These calculated values have been blurred a little, so none is exact

Q: What does approximate r2SCAN give for Au migration by the interstitial mechanism in Si2N2O (Cmc21) (orthorhombic, charge +1)?
A: The E$_m$ along [0 0 1] is 0.55 eV.

Task: estimate the approximate HSE06 result for a C-on-O substitution adjacent to a C-on-O substitution in monoclinic hafnium oxide (No. 14) (remark: a level of C_O–C_O may be missing).
Answer: (+/0) level relative to the valence band maximum 3.66 eV

Task: estimate the approximate HSE06 result for La hopping between interstitial positions in silicon (q=+3) (remark: At the highest saddle the closed shell isn't the lowest electronic state; If the spin changes on the way, to 2 unpaired electrons, the barrier in r2SCAN could be as low as 0.94 eV; If the spin changes on the way, to 2 unpaired electrons, the barrier in HSE06 could be as low as 1.17 eV).
Answer: migration barrier in all three dimensions 1.13 eV

Task: estimate the approximate HSE06 result for Mg on Ga's site next to N on O's site in β-Ga2O3 (C2/m).
Answer: complex binding energy (positive = bound) for (Mg$_{\mathrm{Ga}}$-N$_{\mathrm{O}}$)$^{0}$ formed from Mg$_{\mathrm{Ga}}^{-}$ + N$_{\mathrm{O}}^{+}$ -0.11 eV

Task: estimate the approximate HSE06 result for Zn on Al's site next to a vacancy of Al in α-Al2O3 (R-3c) (remark: Zn_Al–v_Al(+1) can rearrange into a lower defect; Zn_Al–v_Al(0) can rearrange into a lower defect; Zn_Al–v_Al can rearrange into a lower defect).
Answer: (+/0) level relative to the valence band maximum 0.44 eV

Q: What does approximate r2SCAN give for the N–vacancy pair moving on the O sublattice in bixbyite yttrium oxide (q=+1)?
A: The migration barrier in all three dimensions is 1.13 eV.

Task: estimate the approximate HSE06 result for a Nb-on-Zr substitution in monoclinic zirconia (No. 14).
Answer: (+/0) level relative to the valence band maximum 3.4 eV

Q: What does approximate HSE06 give for F in an interstitial position adjacent to a substitutional In dopant in germanium?
A: The (0/2−) level's depth below the conduction band minimum is 0.31 eV.

Task: estimate the approximate HSE06 result for antisite Si on the Hf sublattice adjacent to a F-on-O substitution in hafnium silicate (No. 141).
Answer: complex binding energy (positive = bound) for (F$_{\mathrm{O}}$-Si$_{\mathrm{Hf}}$)$^{0}$ formed from F$_{\mathrm{O}}^{+}$ + Si$_{\mathrm{Hf}}^{-}$ 1.38 eV

Q: What does approximate HSE06 give for a N-on-O substitution adjacent to an Al-on-Zr substitution in HZO (No. 7) (ordered alloy) (remark: the host may rearrange around Al_Zr–N_O(+4); the host may rearrange around N_O(+5); N_O(+5) may not be converged)?
A: The complex binding energy (positive = bound) for (Al$_{\mathrm{Zr}}$-N$_{\mathrm{O}}$)$^{4+}$ formed from Al$_{\mathrm{Zr}}^{-}$ + N$_{\mathrm{O}}^{5+}$ is 2.46 eV.

Task: estimate the approximate HSE06 result for a Ge-on-Ga substitution adjacent to a Fe-on-Ga substitution in gallium nitride.
Answer: complex binding energy (positive = bound) for E$_F$ at the VBM 0.18 eV

Q: What does approximate HSE06 give for a Ca vacancy in calcium fluoride (No. 225)?
A: The (−/2−) level relative to the valence band maximum is 1.45 eV.

Task: estimate the approximate r2SCAN result for As hopping between interstitial positions in zircon-type ZrSiO$_4$ (q=-1).
Answer: E$_m$ along [0 0 1] 0.54 eV

Task: estimate the approximate HSE06 result for a Cl-on-S substitution adjacent to a Cl-on-S substitution in molybdenite (molybdenum disulfide) (No. 194) (remark: Cl_S–Cl_S(+2) has its parts in two layers).
Answer: complex binding energy (positive = bound) for (Cl$_{\mathrm{S}}$-Cl$_{\mathrm{S}}$)$^{2+}$ formed from Cl$_{\mathrm{S}}^{+}$ + Cl$_{\mathrm{S}}^{+}$ 0.12 eV

Q: What does approximate HSE06 give for a Hf-on-La substitution adjacent to a Ge-on-La substitution in hexagonal lanthanum oxide (No. 164) (remark: the host may rearrange around Ge_La–Hf_La(0); the host may rearrange around Ge_La–Hf_La(-2))?
A: The (0/2−) level relative to the valence band maximum is 4.53 eV.

Q: What does approximate HSE06 give for B on Si's site next to a vacancy of Si in 4H-SiC (P63mc) (remark: B_Si–v_Si(-4) may not be converged; B_Si–v_Si can rearrange into a lower defect)?
A: The (3−/4−) level relative to the valence band maximum is 2.97 eV.